Estimated by a model fitted to DFT

Fd-3m TiW(100) [bcc (100)] on top of P-1 Bi4O7(010) / ML-estimated r2SCAN+rVV10 (remark: this method failed a lab check: work of separation) / work of separation W_sep 3.19 J/m2
R-3m Th3N4(0001) on top of Fddd BaAu2P4(011) / ML-estimated r2SCAN+rVV10 / work of separation W_sep 1.27 J/m2
Zr(0001) on NaCl(110) / ML-estimated r2SCAN+rVV10 (remark: this method failed a lab check: a work of adhesion's change between two substrates) / work of separation W_sep 0.89 J/m2
R-3c LaCuO3(10-14) on top of P4/mmm MnIr(112) / ML-estimated r2SCAN+rVV10 / work of separation W_sep 3.51 J/m2